Mg0.8Er0.2O1.1 on an indium arsenide substrate by ML-r2SCAN with hybrid band edges (remark: a learned potential made the glass; this method failed a lab check; 4f levels left out) → electron barrier 2.95 eV
Nb0.8Mg0.2O1.89N0.21 on a monolayer molybdenum diselenide substrate by ML-r2SCAN with hybrid band edges (remark: a learned potential made the glass; this method failed a lab check) → electron barrier 0.19 eV
Al0.9Zr0.1O1.13N0.28 on a monolayer molybdenum disulfide substrate by ML-r2SCAN with hybrid band edges (remark: a learned potential made the glass; this method failed a lab check) → electron barrier 2.10 eV
Sr0.8Ge0.2O1.2 on a 4H-SiC substrate by ML-r2SCAN with hybrid band edges (remark: a learned potential made the glass; this method failed a lab check) → electron barrier -0.33 eV
praseodymium(III) oxide on a monolayer tungsten diselenide substrate by ML-r2SCAN with hybrid band edges (remark: a learned potential made the glass; this method failed a lab check; 4f levels left out) → electron barrier 2.82 eV
Zr0.7La0.3O1.13N0.48 on a 4H-SiC substrate by ML-r2SCAN with hybrid band edges (remark: a learned potential made the glass; this method failed a lab check) → electron barrier -0.16 eV
amorphous Zr0.8Be0.2O1.8 on 4H-SiC by ML-r2SCAN with hybrid band edges (remark: a learned potential made the glass; this method failed a lab check) → electron barrier 0.45 eV
HfO1.22N0.52 on a gallium arsenide substrate by ML-r2SCAN with hybrid band edges (remark: a learned potential made the glass; this method failed a lab check) → electron barrier 1.41 eV
LaO1.29N0.14 on a silicon substrate by ML-r2SCAN with hybrid band edges (remark: a learned potential made the glass; this method failed a lab check) → electron barrier 1.31 eV
amorphous B0.7Nd0.3O1.5 on GaAs by ML-r2SCAN with hybrid band edges (remark: a learned potential made the glass; this method failed a lab check; 4f levels left out) → electron barrier 3.09 eV
Y0.6Be0.4O1.3 on a 4H-SiC substrate by ML-r2SCAN with hybrid band edges (remark: a learned potential made the glass; this method failed a lab check) → electron barrier 0.62 eV
Sn0.9Zr0.1O2 on a 4H-SiC substrate by ML-r2SCAN with hybrid band edges (remark: a learned potential made the glass; this method failed a lab check) → electron barrier -1.83 eV
Nb2Si2O9 on an In2AsP substrate by ML-r2SCAN with hybrid band edges (remark: a learned potential made the glass; this method failed a lab check) → electron barrier 2.16 eV
Al0.6La0.4Se0.91N0.39 on a 4H-SiC substrate by ML-r2SCAN with hybrid band edges (remark: a learned potential made the glass; this method failed a lab check) → electron barrier 0.36 eV
Ta0.6Si0.4O2.3 on an indium arsenide substrate by ML-r2SCAN with hybrid band edges (remark: a learned potential made the glass; this method failed a lab check) → electron barrier 2.98 eV
Zr0.7Al0.3O1.59N0.18 on a gallium arsenide substrate by ML-r2SCAN with hybrid band edges (remark: a learned potential made the glass; this method failed a lab check) → electron barrier 1.52 eV